formula, space group, theory, solar absorptance αs (opaque) [%]
orthorhombic intermetallic Ta14Nb6SnW2, Amm2, ML-r²SCAN, 36.4